Surrogate-model predictions

crystal; theory; remark; result
R-3m Bi (01-12) grown on P4_2/mnm MoO2 (100); estimated r²SCAN+rVV10; -; separation work 0.49 J m⁻²
I-4 ZnGa2S4(100) on P63mc AlN(10-10); estimated r²SCAN+rVV10; -; separation work 0.5 J m⁻²
Pm-3m ScAl3(100) on Fddd TiGe2(111); estimated r²SCAN+rVV10; -; separation work 2.06 J m⁻²
Pm-3n Nb3Sn (110) grown on Im-3m Na (100); estimated r²SCAN+rVV10; -; separation work 1.18 J m⁻²
P6/mmm LaZn5 (11-21) grown on I4_1/a ZrGeO4 (001); estimated r²SCAN+rVV10; this method failed a lab check: work of separation; separation work 1.46 J m⁻²
P-4m2 InGaAs2 (100) [zincblende (110)] grown on P4/nmm NdSF (001); estimated r²SCAN+rVV10; -; separation work 0.59 J m⁻²
film of Re (0001) on K2NiF4-structured Sr2TiO4 (001); estimated r²SCAN+rVV10; this method failed a lab check: a work of adhesion's change between two substrates; ideal work of separation (W_sep) 1.09 J m⁻²
C2/m TaAs2 (20-1) grown on P6_3/mmc RhTe (10-10); estimated r²SCAN+rVV10; -; separation work 0.96 J m⁻²
P6/mmm HfB2 (10-11) grown on I-42m V3S (110); estimated r²SCAN+rVV10; -; separation work 4.06 J m⁻²
P6/mmm LaCu2(10-11) on I4/mmm NbGa3(112); estimated r²SCAN+rVV10; -; separation work 2.56 J m⁻²
P2_13 ZrOS (110) grown on F-43m BeS (110); estimated r²SCAN+rVV10; -; separation work 0.88 J m⁻²
Fd-3m Pd13Te3 (100) grown on F-43m ScPtSb (100); estimated r²SCAN+rVV10; this method failed a lab check: work of separation; separation work 2.65 J m⁻²
P6_3/mmc Cd (10-10) grown on Fm-3m Ir (110); estimated r²SCAN+rVV10; -; separation work 3.45 J m⁻²
P-62m Pd2Ge (11-21) grown on Fm-3m Al (111); estimated r²SCAN+rVV10; -; separation work 2.67 J m⁻²
P6_3/mmc Cr2AlC (0001) grown on P3_121 AlAsO4 (10-12); estimated r²SCAN+rVV10; this method failed a lab check: work of separation; separation work 2.84 J m⁻²
Pm-3m Pd3Sn (111) grown on F-43m ZnSe (110); estimated r²SCAN+rVV10; this method failed a lab check: work of separation; separation work 0.97 J m⁻²
I4/mcm Zr2Si(101) on R-3c Ti2O3(11-20); estimated r²SCAN+rVV10; -; separation work 2.1 J m⁻²
Fm-3m LaS (100) grown on F-43m BeTe (100); estimated r²SCAN+rVV10; this method failed a lab check: work of separation; separation work 1.27 J m⁻²
P4/mmm Sr2Nb5O9 (001) grown on P-3m1 Mg3Sb2 (0001); estimated r²SCAN+rVV10; this method failed a lab check: work of separation; separation work 1.34 J m⁻²
Fddd Sc2Se3 (001) grown on Fm-3m Rb2Se (110); estimated r²SCAN+rVV10; -; separation work 0.68 J m⁻²
film of Rh (111) on scheelite-structured BaWO4 (101); estimated r²SCAN+rVV10; this method failed a lab check: a work of adhesion's change between two substrates; ideal work of separation (W_sep) 0.74 J m⁻²
I4_1/amd ThCl4 (101) grown on I4/m Ba2CaWO6 (112); estimated r²SCAN+rVV10; -; separation work 0.91 J m⁻²
F-43m ZnS (100) grown on Amm2 BaTiO3 (010); estimated r²SCAN+rVV10; -; separation work 0.71 J m⁻²
P63/mmc Ta3AlC2(0001) on P-31m SrSb2O6(11-20); estimated r²SCAN+rVV10; this method failed a lab check: work of separation; separation work 4.3 J m⁻²
film of La (111) on N-terminated TaN (11−21) (ε-TaN type); estimated r²SCAN+rVV10; this method has passed no lab check, and failed one on pairs that react; ideal work of separation (W_sep) 3.06 J m⁻²
Fm-3m Cu (111) grown on Fm-3m Rb2PtCl6 (111); estimated r²SCAN+rVV10; this method failed a lab check: work of separation; separation work 0.84 J m⁻²
Cmcm ZrGe2 (010) grown on I-42d ZnSiAs2 (100); estimated r²SCAN+rVV10; this method failed a lab check: work of separation; separation work 1.42 J m⁻²
R-3m PdCoO2 (0001) grown on R-3m Sr2NI (10-14); estimated r²SCAN+rVV10; this method failed a lab check: work of separation; separation work 1.96 J m⁻²
Pnnm FeSe2 (001) grown on R-3c TeO3 (0001); estimated r²SCAN+rVV10; -; separation work 2.33 J m⁻²
P-6m2 MoC (10-10) grown on I-42m Cu2CdSnS4 (001); estimated r²SCAN+rVV10; this method failed a lab check: work of separation; separation work 1.27 J m⁻²
Pm-3m Ni3Ge(111) on Pnma Ca2Si(100); estimated r²SCAN+rVV10; this method failed a lab check: work of separation; separation work 1.54 J m⁻²
Pm-3m BaNbO3 (100) grown on I4/mmm In (001); estimated r²SCAN+rVV10; -; separation work 0.96 J m⁻²